La3Ni2PtIn3 (No. 189)
functional: ML-DFT (r2SCAN)
plasma frequency ωp: 3.18 eV

SrCa2Mg6Te9 (No. 62)
functional: ML-r2SCAN+rVV10
hole effective mass: 0.78 m_0

a-Si32.2Al1.3O66.4
functional: ML-DFT (r2SCAN)
remark: a learned potential made the glass
form. energy: -2.92 eV atom⁻¹

SbP4 (No. 12)
functional: ML-r2SCAN+rVV10
E_f: 0.07 eV atom⁻¹

Hf2Ti2FeHgN4(1 1 0) slab (No. 1)
functional: ML-DFT (r2SCAN)
work function φ: 3.37 eV

AmScS3(1 2 1) slab (No. 62)
functional: ML-DFT (r2SCAN)
surface formation energy: 0.68 J m-2

Ag10Te4O13 (No. 8), La on the Ag site, in the growth that favours it most
functional: ML-r2SCAN with HSE06 band edges
remark: further charges may be stable
midgap formation energy: 2.23 eV

β-Ga1.25Al0.75O3/β-In0.25Al0.75GaO3 heterostructure, strained to β-Al1.5Ga0.5O3 (010)
functional: an ML model of a dielectric-dependent hybrid + SOC
remark: this method failed a lab check
conduction band offset ΔEc (positive if lower in β-Al0.75Ga1.25O3): -0.36 eV

C10H18N4O6 (No. 2)
functional: ML-hybrid DFT (HSE06)
predicted energy gap: 5.02 eV

Si6As2Ge (No. 12)
functional: ML-DFT (r2SCAN)
E_f: 0.00 eV atom⁻¹

BaGe2Te2Se3 (I41/amd)
functional: ML-r2SCAN+rVV10
hole effective mass: 0.86 m_0

a-ITZO (In:Zn:Sn = 44:29:27)
functional: ML-r2SCAN+rVV10
remark: a learned potential made the glass
density: 6.54 g/cm³

V11Bi4S17 (No. 69), neutral vanadium vacancy, V-rich
functional: ML-DFT (r2SCAN)
E_f: 2.23 eV

NaTa0.25Sb0.75O3/PbHf0.5Ge0.5O3 on BaTiO3(001)
functional: an ML model of a dielectric-dependent hybrid + SOC
remark: this method failed a lab check
valence band offset ΔEv (positive if lower in PbHf0.5Ge0.5O3): -1.29 eV

Sc3Si5/ZnO(000-1) interface
functional: ML-r2SCAN with HSE06 band edges
remark: this method failed a lab check
n-type Schottky barrier: -0.17 eV

MgCd4S5 (I-4), In on Cd's site
functional: ML-hybrid DFT (HSE06)
remark: further charges may be stable
trap level Et − Ev (+/0): 2.56 eV

Ti5CN3 (No. 166)
functional: ML-DFT (r2SCAN)
K0: 237 GPa

amorphous SiO2/HfO2 with an oxide layer of 50% Be and 50% Tc
functional: ML-DFT (r2SCAN)
remark: a learned potential made the glass; this method failed a lab check; the HfO2 is largely crystalline
change in threshold voltage: -0.084 V

In4SiS4 (No. 205)
functional: ML-r2SCAN+rVV10
G: 20.6 GPa

La7Sc3B7Te7WO42(1 1 -1) slab (No. 5)
functional: ML-DFT (r2SCAN)
surface formation energy: 0.67 J m-2

Sr2Zn5Sn3 (Ibam)
functional: ML-DFT (r2SCAN)
plasma frequency ωp: 3.84 eV

Ni3Ge/GaAs(110) interface
functional: ML-r2SCAN with HSE06 band edges
remark: this method failed a lab check
n-type Schottky barrier: 0.56 eV

amorphous tantalum-germanium-boron (16 at.% Ta, 50 at.% Ge and 34 at.% B)
functional: ML-DFT (r2SCAN)
remark: a learned potential made the glass
density: 7.58 g/cm³

Sr0.5Pb0.5Zr0.75Ti0.25O3/BiSc0.75Al0.25O3 heterostructure, strained to SrHf0.5Ti0.5O3 (001)
functional: an ML model of a dielectric-dependent hybrid + SOC
remark: this method failed a lab check
valence band offset ΔEv (positive if lower in BiAl0.25Sc0.75O3): 0.11 eV

NaInP2S7 (No. 5)
functional: ML-rev-vdW-DF2
predicted energy gap: 2.00 eV

Ca3TiO5 (P4/ncc), N on O's site
functional: ML-hybrid DFT (HSE06)
remark: further charges may be stable
trap level Et − Ev (0/-): 1.59 eV

K2CaP2O7 (No. 2)
functional: ML-DFT (r2SCAN)
remark: without LO-TO splitting
highest Γ-point phonon frequency: 1178 1/cm

NaGe2N3(1 1 0) slab (No. 36)
functional: ML-DFT (r2SCAN)
surface formation energy: 1.33 J m-2

Cs4TlAg2Te15 (P-1)
functional: ML-r2SCAN+rVV10
plasma frequency ωp: 1.45 eV

CuCdO2 (No. 115), temperature: 300
functional: ML-r2SCAN+rVV10
directionally averaged lattice thermal conductivity κl at 300 K for a monoisotopic composition (Peierls–Boltzmann equation, r2SCAN): 10.9 W m-1 K-1

P63/mmc CaIn2P2(10-10) on R-3m TlSbTe2(10-11)
functional: ML-r2SCAN+rVV10 with HSE06 band edges
valence band offset ΔEv (positive if lower in TlSbTe2): 0.65 eV

KNb0.75Sb0.25O3/Ba0.5Ca0.5Zr0.25Hf0.75O3 on KNbO3(001)
functional: an ML model of a dielectric-dependent hybrid + SOC
remark: this method failed a lab check
valence band offset ΔEv (positive if lower in Ba0.5Ca0.5Zr0.25Hf0.75O3): 0.13 eV